Within ML-r2SCAN, Mg3Rh4Ag4 (#217) is found to have a shear modulus of 44 GPa.
NaSrGa4 (#187) was studied in ML-r2SCAN, where its shear modulus equals 29 GPa.
Within an ML model of a dielectric-dependent hybrid with spin–orbit coupling, PbTiO3/KNbO3 on BaSnO3(001) (remark: this method failed a lab check) is found to have a CBO (KNbO3 relative to PbTiO3) of -0.4 eV.
InBiIr3 (P-31m) was studied in ML-r2SCAN+rVV10, where its shear modulus equals 48 GPa.
Within ML-r2SCAN, a neutral S vacancy in Ba2SiS4 (#11) (S-rich limit) is found to have an energy of formation of 3.1 eV.
Within ML-r2SCAN+rVV10 with HSE06 band edges, 1L MoSSe (Se side down) supported on Ti2CCl2 (remark: this method failed a lab check) is found to have an Ec − EF at the interface of 1.1 eV.
Within ML-PBE0, Mg vacancy in MgGeO3 (C2221) (remark: further charges may be stable) is found to have an acceptor level (-/0) above Ev of 2.5 eV.
a-Al12Te46Se42 was studied in ML-r2SCAN+rVV10 (remark: a learned potential made the glass), where its mass density (ρ) equals 5.0 g/cm^3.
SrZr0.75Ti0.25O3/Ba0.5Pb0.5ZrO3, coherently strained to (001)-oriented KTaO3 was studied in an ML model of a dielectric-dependent hybrid with spin–orbit coupling (remark: this method failed a lab check), where its VBO (SrZr0.75Ti0.25O3 relative to Ba0.5Pb0.5ZrO3) equals -1.0 eV.
BaBiMnFeO6 (#19) was studied in ML-HSE06, where its ΔHf equals -1.9 eV/atom.
A neutral S vacancy in CdZr4S8 (#166) (S-rich limit) was studied in ML-r2SCAN, where its energy of formation equals 3.4 eV.
Within ML-r2SCAN+rVV10 with HSE06 band edges, Cmcm BaCu4S3(011) grown on Pm-3m CsCl(110) is found to have a VBO (BaCu4S3 relative to CsCl) of 3.3 eV.